Estimated by a model fitted to DFT

Calculations on Y3Ge4(001) deposited on AlB2(10-11) with ML-r2SCAN+rVV10 yield a work of separation W_sep of 1.76 J/m². With ML-r2SCAN+rVV10, we obtain for I4/mmm TiAl3(112) on P63mc AlN(10-10) (remark: this method failed a lab check: work of separation) a work of separation W_sep of 2.33 J/m². Calculations on Ba3GeO(010) deposited on MgSe(100) with ML-r2SCAN+rVV10 yield a work of separation W_sep of 0.85 J/m². With ML-r2SCAN+rVV10, we obtain for a NiAl(110)/MgAl2O4(001) stack (remark: this method failed a lab check: a work of adhesion's change between two substrates) a work of separation W_sep of 0.62 J/m². With ML-r2SCAN+rVV10, we obtain for PdHg(110) deposited on ZnWO4(110) (remark: this method failed a lab check: work of separation) a work of separation W_sep of 0.81 J/m². Calculations on NiGe(001) deposited on ZrSe3(001) with ML-r2SCAN+rVV10 (remark: this method failed a lab check: work of separation) yield a work of separation W_sep of 0.68 J/m². With ML-r2SCAN+rVV10, we obtain for Co2AlSi2(11-20) deposited on FePt(101) a work of separation W_sep of 3.5 J/m². With ML-r2SCAN+rVV10, we obtain for Ti(0001) deposited on HfSiS(001) a work of separation W_sep of 2.84 J/m². With ML-r2SCAN+rVV10, we obtain for R-3m CaCN2(11-20) on Fm-3m Ar(100) a work of separation W_sep of 0.15 J/m². With ML-r2SCAN+rVV10, we obtain for Zr(10-10) deposited on CaF2(111) (remark: this method failed a lab check: work of separation) a work of separation W_sep of 0.95 J/m². Calculations on BaSiF6(10-10) deposited on Ag2BaSnS4(001) with ML-r2SCAN+rVV10 yield a work of separation W_sep of 0.49 J/m². Calculations on BaNbO3(110) deposited on LaNi2(110) with ML-r2SCAN+rVV10 yield a work of separation W_sep of 1.8 J/m². Calculations on CoAl(110) on LaAlO3(10−14) (rhombohedral perovskite structure) with ML-r2SCAN+rVV10 (remark: this method failed a lab check: a work of adhesion's change between two substrates) yield a work of separation W_sep of 1.36 J/m². Calculations on Ru(10-10) deposited on Tm2O2S(0001) with ML-r2SCAN+rVV10 (remark: this method failed a lab check: work of separation) yield a work of separation W_sep of 1.9 J/m². Calculations on Im-3m Nb(111) on F-43m AlP(111)B with ML-r2SCAN+rVV10 (remark: this method failed a lab check: work of separation) yield a work of separation W_sep of 3.4 J/m². Calculations on Zr(0001) deposited on GeAsSe(001) with ML-r2SCAN+rVV10 (remark: this method failed a lab check: work of separation) yield a work of separation W_sep of 2.54 J/m².